Estimates for ideal, clean interfaces

* rutile RuO2(100)/tetragonal MgH2(110) junction: ML-estimated r²SCAN+rVV10 (remark: this method failed a lab check: work of separation) interfacial work of separation 2.27 J m⁻²
* β-Mo2N(001)/tetragonal ZrH2(101) junction: ML-estimated r²SCAN+rVV10 interfacial work of separation 2.91 J m⁻²
* cubic CoAl(100)/cubic LiCl(100) junction: ML-estimated r²SCAN+rVV10 (remark: this method failed a lab check: work of separation) interfacial work of separation 1.12 J m⁻²
* P6/mmm TiB2(10-11) on Pm-3n Cr3Si(100): ML-estimated r²SCAN+rVV10 interfacial work of separation 4.03 J m⁻²
* hexagonal Si3N4(0001)/trigonal Er2O2Se(0001) junction: ML-estimated r²SCAN+rVV10 interfacial work of separation 3.31 J m⁻²
* Pmmn Ag3Sn(001) on P63/mmc LiO(10-12): ML-estimated r²SCAN+rVV10 (remark: this method failed a lab check: work of separation) interfacial work of separation 1.14 J m⁻²
* I4/mmm MoSi2(101) on Pm-3m VIr3(111): ML-estimated r²SCAN+rVV10 interfacial work of separation 4.55 J m⁻²
* P-4m2 Si3Ge(110) [diamond structure (100)] on F-43m GaAs(100): ML-estimated r²SCAN+rVV10 interfacial work of separation 3.06 J m⁻²
* antifluorite Na2Te(110)/rock-salt KI(110) junction: ML-estimated r²SCAN+rVV10 interfacial work of separation 0.46 J m⁻²
* Fm-3m LaMg3(111) on Fm-3m ZrB12(111): ML-estimated r²SCAN+rVV10 interfacial work of separation 4.22 J m⁻²
* hexagonal Ni3N(11-21)/cubic SrMg(110) junction: ML-estimated r²SCAN+rVV10 interfacial work of separation 2.72 J m⁻²
* Pmn21 TaIrTe4(001) on P-3m1 Er2O2Se(0001): ML-estimated r²SCAN+rVV10 (remark: this method failed a lab check: work of separation) interfacial work of separation 0.42 J m⁻²
* cubic V3Ge(111)/monoclinic Sr2Ru3O10(100) junction: ML-estimated r²SCAN+rVV10 interfacial work of separation 3.91 J m⁻²
* I4/mmm In(101) on P4/mmm FePt(100): ML-estimated r²SCAN+rVV10 interfacial work of separation 2.95 J m⁻²
* cubic RbCl(100)/chalcopyrite AgInTe2(001) junction: ML-estimated r²SCAN+rVV10 interfacial work of separation 0.21 J m⁻²
* hexagonal NbB2(0001)/tetragonal ZnGeAs2(101) junction: ML-estimated r²SCAN+rVV10 (remark: this method failed a lab check: work of separation) interfacial work of separation 2.76 J m⁻²